Machine-learning estimates, not calculations

According to surrogate HSE06, one Li atom in place of a host Hf atom with one Sn atom in place of a host Hf atom as its nearest neighbour in monoclinic HfO2 in P21/c (remark: shallow levels aren't counted) has a location of ε(-1/-3) above the valence band edge of 1.8 eV. At the ML-predicted HSE06 level, Fe substituting for Al next to a Li_i interstitial in α-Al2O3 (remark: shallow levels aren't counted) shows a +3/+2 level, VBM-referenced of 0.08 eV. According to surrogate HSE06, the Cl_N substitutional defect directly beside B on the Al sublattice in wurtzite AlN in P63mc (remark: shallow levels aren't counted) has a transition level above valence band (+1/0) of 4.64 eV. At the ML-estimated HSE06 level, C in place of one O atom paired with a Mn_i interstitial in monoclinic ZrO2 (remark: shallow levels aren't counted) shows a ε(+1/0) referenced to the valence band edge of 3.1 eV. At the surrogate HSE06 level, Li on Be's site next to Na on Be's site in wurtzite BeO (remark: shallow levels aren't counted) shows a ε(-1/-2) − E_V of 2.18 eV. According to ML-estimated HSE06, the La-on-Si substitution and the O interstitial side by side in 4H-SiC (remark: shallow levels aren't counted) has a ε(+2/+1) − E_V of 0.04 eV. At the ML-estimated HSE06 level, a single Zn atom replacing Si as a nearest neighbour of the Fe interstitial in alpha-quartz SiO2 in P3221 (remark: shallow levels aren't counted) shows a E(+1/0) − E_VBM of 2.22 eV. At the ML-estimated HSE06 level, interstitial K next to interstitial O in 2H-WSe2 in P63/mmc (remark: shallow levels aren't counted) shows a location of ε(+1/-1) above the valence band edge of 0.87 eV. At the ML-HSE06 level, W substituting for Ga with Li occupying one Ga site as its nearest neighbour in zinc-blende GaAs (remark: shallow levels aren't counted) shows a thermodynamic charge transition level (+1/0) from the valence band of 0.55 eV. According to surrogate HSE06, a nearest-neighbor pair of interstitial Mn and a Cd_Hf substitution in Hf0.5Zr0.5O2 in hafnia's polar orthorhombic form, with Hf and Zr in alternate (001) planes (remark: shallow levels aren't counted) has a thermodynamic -2/-3 level above the valence band of 4.86 eV. At the ML-estimated HSE06 level, C on F's site next to interstitial Co in fluorite CaF2 (remark: shallow levels aren't counted) shows a transition level for +1/0 relative to the VBM of 5 eV. At the estimated HSE06 level, a nearest-neighbor pair of Zn on the O site and substitutional B on the Zn sublattice in wurtzite ZnO in P63mc (remark: shallow levels aren't counted) shows a transition level for +3/+2 relative to the VBM of 1.29 eV. At the ML-predicted HSE06 level, In on Ga's site next to Na on Ga's site in zinc-blende GaSb (remark: shallow levels aren't counted) shows a 0/-1 level, VBM-referenced of 0.08 eV. According to ML-estimated HSE06, the nearest-neighbour pair of one S atom in place of a host N atom and substitutional P on the O site in sinoite (Si2N2O) (remark: shallow levels aren't counted) has a thermodynamic charge transition level (0/-2) from the valence band of 5.45 eV. At the ML-predicted HSE06 level, a complex of a Be_i interstitial and a Mn atom at an interstitial site in wurtzite GaN (remark: shallow levels aren't counted) shows an energy of the +2/+1 transition above the valence band top of 2.88 eV. According to ML-predicted HSE06, Si on Mo's site next to interstitial O in 2H-MoS2 in P63/mmc (remark: shallow levels aren't counted) has a location of ε(0/-1) above the valence band edge of 0.47 eV. At the ML-estimated HSE06 level, an empty Si lattice site and substitutional Ge on the Si site on neighbouring sites in hafnon, HfSiO4 (remark: shallow levels aren't counted) shows a transition level for 0/-1 relative to the VBM of 2.31 eV. According to ML-estimated HSE06, Cl on the C sublattice immediately neighbouring N at a site normally held by C in C in Fd-3m (remark: shallow levels aren't counted) has a -1/-2 ionization level above the VBM of 5.07 eV. According to ML-estimated HSE06, lithium in place of one tin atom paired with tungsten in place of one tin atom in rutile SnO2 in P42/mnm (remark: shallow levels aren't counted) has a ε(+2/+1) above the valence band maximum of 0.13 eV. At the ML-predicted HSE06 level, an extra Li atom between lattice sites immediately neighbouring the P_B substitutional defect in zinc-blende BAs (remark: shallow levels aren't counted) shows an energy of the +1/0 transition above the valence band top of 1.73 eV. At the surrogate HSE06 level, Fe on Sc's site next to interstitial Ni in bixbyite Sc2O3 (remark: shallow levels aren't counted) shows a +4/+3 ionization level above the VBM of 0.02 eV. According to surrogate HSE06, a nearest-neighbor pair of a Cu_i interstitial and phosphorus replacing a silicon atom in c-Si (remark: shallow levels aren't counted) has a ε(+1/0) − E_V of 0.74 eV. At the estimated HSE06 level, a complex of substitutional silicon on the indium sublattice and a silicon atom occupying an oxygen site in bixbyite In2O3 (remark: shallow levels aren't counted) shows a +3/+1 charge-state transition energy above the VBM of 2.05 eV. At the ML-estimated HSE06 level, Hf substituting for Si next to Nb at a Si site in beta-Si3N4 in P63/m (remark: shallow levels aren't counted) shows a transition level above valence band (+1/0) of 3 eV.